# Properties predicted by machine learning (not first-principles results)

Nb5Al2 (C2/m) | ML-DFT-r2SCAN | G 60 GPa
MgAl4SiGe3N8 (I-42m) | ML-DFT-HSE06 | predicted band gap E_g 1.77 eV
La2Cr3O12 (Pbcn) | ML-DFT-HSE06 | predicted band gap E_g 4.13 eV
CdSb2 (P-3m1) | ML-DFT-r2SCAN | bulk resistivity at room temperature 27.5 uOhm cm
polar orthorhombic zirconia(110)/zinc selenide (110) junction | ML-r2SCAN+rVV10 with HSE06 band edges | hole barrier from ZrO2 into ZnSe -2.50 eV
Ca6GeAsN2(0 0 1) surface (P4_2/mnm) | ML-DFT-r2SCAN | vacuum work function 2.73 eV
ordered BeSe0.75Te0.25 (P-4m2) | ML-r2SCAN+rVV10 | average lattice thermal conductivity κ_L at 300 K without isotope scattering (Boltzmann transport equation, r2SCAN) 67 W m⁻¹ K⁻¹
Rh in the Ti matrix (T = 700 K) | ML-DFT-r2SCAN | grain boundary segregation free energy -0.51 eV